Estimated by a model fitted to DFT

Crystal & Symmetry & System & Method & Remark & Result \\
\hline
monoclinic HfO$_2$ & - & Nb$_{Hf}$-Ta$_{Hf}$ pair & ML-predicted HSE06 & shallow levels aren't counted & (2+/+) thermodynamic transition level below the conduction band edge 2.14 eV \\
zircon-type HfSiO$_4$ & - & Ag$_{Si}$-Be$_{i}$ pair & ML-predicted HSE06 & shallow levels aren't counted & (-/3-) thermodynamic transition level below the conduction band edge 0.98 eV \\
CaF$_2$ & No. 225 & V$_{Ca}$-Cl$_{i}$ pair & ML-HSE06 & shallow levels aren't counted & (0/-) thermodynamic transition level below the conduction band edge 7.16 eV \\
diamond-cubic Ge & Fd-3m & Zn on Ge's site next to interstitial O & ML-estimated HSE06 & shallow levels aren't counted & (0/-) thermodynamic transition level below the conduction band edge 0.67 eV \\
α-Al$_2$O$_3$ & No. 167 & Fe$_{Al}$-Cu$_{i}$ pair & estimated HSE06 & shallow levels aren't counted & donor ionization energy (+/0) 4.43 eV \\
rutile SnO$_2$ & No. 136 & Al$_{Sn}$-Be$_{Sn}$ pair & surrogate HSE06 & shallow levels aren't counted & donor ionization energy (+/0) 2.29 eV \\
4H-SiC & No. 186 & Cl$_{C}$-N$_{C}$ pair & estimated HSE06 & shallow levels aren't counted & (0/-) thermodynamic transition level below the conduction band edge 0.03 eV \\
m-ZrO$_2$ & - & Sn$_{Zr}$-Cr$_{i}$ pair & ML-HSE06 & shallow levels aren't counted & (2+/+) thermodynamic transition level below the conduction band edge 2.48 eV \\